ML estimates for known or invented materials (not simulated directly).

Crystal  Symmetry  Method  Interband imaginary permittivity ε″ at 1.5 eV
Ca2LaRh  Amm2  ML-r2SCAN+rVV10  18.3
Ba2MgCu3Ge4  P-4m2, #115  ML-DFT (r2SCAN)  11.8
CaGa8  I4/mmm  ML-DFT (r2SCAN)  55.8
WSc4N3  P63/mmc, #194  ML-DFT (r2SCAN)  16.6
Ti2AuCd  Fm-3m, #225  ML-DFT (r2SCAN)  16.4
Sr6La4Hg6As3Pd9  R-3m, #166  ML-DFT (r2SCAN)  16.4
Y2Pd4Zn5  Fmmm  ML-DFT (r2SCAN)  20.4
Zn2As  Pnma, #62  ML-DFT (r2SCAN)  12.0
Sc5HfIn6  P-62m  ML-DFT (r2SCAN)  19.7
Hf2Nb6GaIr7  P2/c  ML-DFT (r2SCAN)  29.1
Ba3Au4Zn7  R-3m, #166  ML-DFT (r2SCAN)  21.4
Zn8In12Cu10Ru3Rh2  Pmmm, #47  ML-DFT (r2SCAN)  25.3
LaAu3  Pmmn  ML-DFT (r2SCAN)  21.9
Zn6Ge5As15P4  P1, #1  ML-DFT (r2SCAN)  3.47
Cr2Ga4Mo4Ir3Rh3  Pn-3m, #224  ML-DFT (r2SCAN)  36.6
Dy2PdSb2  P63/mmc, #194  ML-DFT (r2SCAN)  19.9
ZrAu4Zn5  P4/mmm, #123  ML-DFT (r2SCAN)  17.4
MgB3  Pm-3m, #221  ML-DFT (r2SCAN)  3.32
MgHfRhRe  P4mm, #99  ML-DFT (r2SCAN)  24.4
IrPd4Ga  P4/mmm, #123  ML-DFT (r2SCAN)  27.2
Mn4AuTe8  F-43m, #216  ML-DFT (r2SCAN)  12.8
NiInTe4  C2/m  ML-r2SCAN+rVV10  27.3
Co2Rh4GeSn3  P-4m2, #115  ML-DFT (r2SCAN)  24.8
CaCuZnGa2  Imm2, #44  ML-DFT (r2SCAN)  18.3